# Surrogate-model predictions for possibly hypothetical materials

We ran ML-r2SCAN meta-GGA on the (211) surface of SrCl₂ (strontium dichloride) in Pbca and found that its ionization potential is 7.23 eV.
When a (100)-oriented RbAgSn₂O₃ surface in I2₁3 is calculated with ML-r2SCAN meta-GGA, the ionization potential is 3.74 eV.
We ran ML-r2SCAN meta-GGA on a (118)-oriented Zn₄Cd₄Se₃S₅ surface in P-4m2 and found that its ionization potential is 6.11 eV.
When a (100)-oriented Li₂Se₂O₇ surface in P2 is calculated with ML-r2SCAN meta-GGA, the ionization potential is 8.32 eV.
When a (001)-oriented Ca₂SnGeSi₂O₁₀ surface in P-1 is calculated with ML-r2SCAN meta-GGA, the ionization potential is 6.64 eV.
We ran ML-r2SCAN+rVV10 on the (10-13) surface of NaGeN in P63mc and found that its ionization potential is 3.11 eV.
When a (103)-oriented K₂CrF₈ surface in C2/m is calculated with ML-r2SCAN meta-GGA, the ionization potential is 8.42 eV.
We ran ML-r2SCAN+rVV10 on a (121)-oriented Li₃NaS₂ surface in Ibam and found that its ionization potential is 4.73 eV.
When the (01-12) surface of CuSnO2 in R-3m is calculated with ML-r2SCAN meta-GGA, the ionization potential is 4.76 eV.
We ran ML-r2SCAN meta-GGA on a (010)-oriented La₃BiO₃ surface in Pban and found that its ionization potential is 2.35 eV.
We ran ML-r2SCAN meta-GGA on a (010)-oriented ZrHfO₄ surface in C2/c and found that its ionization potential is 7.95 eV.
When a (11-20)-oriented AlSn₄Sb₅ surface in R3m is calculated with ML-r2SCAN+rVV10, the ionization potential is 4.73 eV.
We ran ML-r2SCAN meta-GGA on a (01-18)-oriented Be₂NH surface in R-3m and found that its ionization potential is 5.46 eV.
We ran ML-r2SCAN meta-GGA on a (110)-oriented Sc₂ZrO₅ surface in Cmcm and found that its ionization potential is 6.47 eV.
When a (13-1)-oriented SrMg₂AlSb₃ surface in C2/m is calculated with ML-r2SCAN+rVV10, the ionization potential is 4.23 eV.
When a (20-3)-oriented Sr₃CaSn₄O₁₂ surface in C2 is calculated with ML-r2SCAN+rVV10, the ionization potential is 5.47 eV.
We ran ML-r2SCAN+U+rVV10 on a (001)-oriented MgMoO₃ surface in C2/m and found that its ionization potential is 4.83 eV.
We ran ML-r2SCAN+rVV10 on a (001)-oriented S₁₂H₁₀ surface in P2₁/c and found that its ionization potential is 5.84 eV.
When a (010)-oriented CuSc₄Nb₅O₂₀ surface in P2/c is calculated with ML-r2SCAN meta-GGA, the ionization potential is 7.31 eV.
We ran ML-r2SCAN+rVV10 on a (010)-oriented GaSeI surface in Pnma and found that its ionization potential is 6.19 eV.
When a (10-1)-oriented NaNbN₂ surface in P2/c is calculated with ML-r2SCAN+rVV10, the ionization potential is 4.36 eV.
We ran ML-r2SCAN+rVV10 on the (11-20) surface of Ba2AuAs in R3m and found that its ionization potential is 3.05 eV.
When a (001)-oriented Sr₃Ga₂SnO₈ surface in P2/m is calculated with ML-r2SCAN meta-GGA, the ionization potential is 5.09 eV.
We ran ML-r2SCAN meta-GGA on the (011) surface of Sr2MgN2 in Ibam and found that its ionization potential is 2.32 eV.
We ran ML-r2SCAN+rVV10 on a (001)-oriented RbK₃Zn₂Sn₂ surface in Pm and found that its ionization potential is 1.79 eV.
We ran ML-r2SCAN meta-GGA on a (11-20)-oriented BeGeN₂ surface in R3m and found that its ionization potential is 5.92 eV.
We ran ML-r2SCAN+rVV10 on the (0001) surface of ZnSnO₃ (zinc tin trioxide) in R-3 and found that its ionization potential is 7.14 eV.
We ran ML-r2SCAN meta-GGA on a (010)-oriented Cs₂Cu₃Se₄ surface in Fmmm and found that its ionization potential is 2.97 eV.
When the (010) surface of BaGeWO6 in Pmc21 is calculated with ML-r2SCAN+rVV10, the ionization potential is 6.28 eV.
We ran ML-r2SCAN+rVV10 on a (0001)-oriented Sn(SiO₃)₂ surface in R-3 and found that its ionization potential is 8.42 eV.
When a (001)-oriented Na₂Hf₇N₁₀ surface in P2₁/m is calculated with ML-r2SCAN meta-GGA, the ionization potential is 2.26 eV.
We ran ML-r2SCAN+rVV10 on a (010)-oriented BaPb₂O₃ surface in Pnma and found that its ionization potential is 4.51 eV.